Surrogate-model predictions

According to surrogate HSE06, N on O's site next to Sn on Hf's site in monoclinic HfO2 (P21/c) has an association energy for (N_O–Sn_Hf)^{4+} from N_O^{4+} + Sn_Hf^{0} (> 0 is attractive) of 0.36 eV.
According to estimated HSE06, W on In's site next to interstitial vanadium (V, which isn't a vacancy) in bixbyite In2O3 (Ia-3) has an association energy for neutral defects (> 0 is attractive) of 0.09 eV.